These calculated values have been blurred a little, so none is exact

{"formula": "monoclinic HfO2", "case": "nearest-neighbour configuration of the Si_Hf substitutional defect and the Cu_i defect", "xc": "approximate HSE06", "transition level above valence band (+3/+2) [eV]": 0.56}
{"formula": "α-Al2O3", "case": "La_Al-Ti_Al pair", "xc": "approximate HSE06", "ε(-1/-2) above the valence band maximum [eV]": 8.75}
{"formula": "wurtzite GaN", "case": "Li atom occupying a Ga site beside an As atom occupying a N site", "xc": "approximate HSE06", "remark": "As_N–Li_Ga(+4) can rearrange into a lower defect; As_N–Li_Ga(+4) may not be converged; As_N–Li_Ga(+2) can rearrange into a lower defect; As_N–Li_Ga(+2) has rearranged away from the named sites; As_N–Li_Ga can rearrange into a lower defect; a lower state of As_N–Li_Ga(+4) may be missing", "transition level above valence band (+4/+2) [eV]": 0.83}
{"formula": "wurtzite AlN", "case": "one Zr atom in place of a host Al atom and a single B atom replacing Al on neighbouring sites", "xc": "approximate HSE06", "transition level above valence band (0/-1) [eV]": 4.42}
{"formula": "quartz (SiO2)", "sg": "P3221", "case": "Al on Si's site next to C on O's site", "xc": "approximate HSE06", "remark": "Al_Si–C_O(0) has rearranged away from the named sites", "+1/0 ionization level above the VBM [eV]": 3.92}
{"formula": "InGaZnO4", "sg": "P2/m", "case": "H_i interstitial next to an O interstitial, an ordered alloy", "xc": "approximate HSE06", "ε(+1/-1) referenced to the valence band edge [eV]": 1.21}